crystal, space group, functional, result
K2CuVSe4, Fddd, ML-r2SCAN+rVV10 shifted to the HSE06 gap, direct absorption onset at α = 1 μm⁻¹ 2.09 eV
Cr₂Mn₆O₂₃Ra₇Sr, P1, ML-r2SCAN+U, separation of the two highest valence bands in the VBM spin channel 0.057 eV